Estimates for ideal, clean interfaces

crystal; method; remark; work of separation W_sep [J/m2]
I4/mmm WSi2(001) on Pm-3m ZrRu(110); ML-estimated r2SCAN+rVV10; -; 4.59
TaB₂(0001) (P6/mmm) on a Mn₂Au(110) (I4/mmm) substrate; ML-estimated r2SCAN+rVV10; -; 4
InGaAs₂(001) (P4̄m2) [zincblende (100)] on a Rb₂HgO₂(001) (I4/mmm) substrate; ML-estimated r2SCAN+rVV10; -; 0.6
Li(110) (Im3̄m) on a SrZrO₃(010) (Pnma) substrate; ML-estimated r2SCAN+rVV10; this method failed a lab check: work of separation; 1.13
Pm-3m ZrIr3(111) on P63/mmc MoS2(0001); ML-estimated r2SCAN+rVV10; this method failed a lab check: work of separation; 1.86
Mg₃Sb₂(101̄1) (P3̄m1) on an Ag₂BaS₂(101̄1) (P3̄m1) substrate; ML-estimated r2SCAN+rVV10; -; 0.99
P42/mnm Bi2MgO6(100) on P-31m CdAs2O6(10-10); ML-estimated r2SCAN+rVV10; -; 1.56
LaCuO₃(011̄2) (R3̄c) on a Sb₂S₃(100) (Pnma) substrate; ML-estimated r2SCAN+rVV10; this method failed a lab check: work of separation; 0.76
B₆P(101̄1) (R3̄m) on a GeO₂(100) (P4₂/mnm) substrate; ML-estimated r2SCAN+rVV10; -; 2.95
YB₆(110) (Pm3̄m) on a ScNiSb(110) (F4̄3m) substrate; ML-estimated r2SCAN+rVV10; this method failed a lab check: work of separation; 2.87
Mo₃B₂(201) (P4/mbm) on a Na(110) (Im3̄m) substrate; ML-estimated r2SCAN+rVV10; -; 1.58
I4/mmm Ba2ZrS4(101) on R-3c Al2O3(11-23); ML-estimated r2SCAN+rVV10; -; 1.42